Properties predicted by machine learning for materials that may not exist (not simulated directly)

Compound & Space group & Theory & Linear absorption coefficient (direct transitions, 589 nm) [per μm] \\
\hline
NaKTa2Se4 & No. 1 & ML-r²SCAN shifted to the HSE06 gap & 17.3 \\
CsNaGeBr4 & No. 107 & ML-r²SCAN+rVV10 shifted to the HSE06 gap & 8.4 \\
Sc4(Te4O10)(SO4)4 & No. 2 & ML-r²SCAN shifted to the HSE06 gap & 0.0 \\
Sr3HgSe4 & No. 25 & ML-r²SCAN+rVV10 shifted to the HSE06 gap & 2.9 \\
Mo16H16Cu2F6N2O6Se4 & No. 2 & ML-r²SCAN+rVV10 shifted to the HSE06 gap & 2.3 \\
KFeF6 & R-3 & ML-r²SCAN+U shifted to the HSE06 gap & 0.0 \\
AcSrSbO6 & No. 149 & ML-r²SCAN shifted to the HSE06 gap & 0.0 \\
tantalum oxyphosphate & No. 19 & ML-r²SCAN shifted to the HSE06 gap & 0.0 \\
NaCdGaF6 & P-31c & ML-r²SCAN shifted to the HSE06 gap & 0.0 \\
C15H9BrNb2O3S & P-1 & ML-r²SCAN+rVV10 shifted to the HSE06 gap & 0.0 \\
C14H9BrOW & P21 & ML-r²SCAN+rVV10 shifted to the HSE06 gap & 0.1 \\
C7H6CuClN4 & No. 2 & ML-r²SCAN+rVV10 shifted to the HSE06 gap & 0.0 \\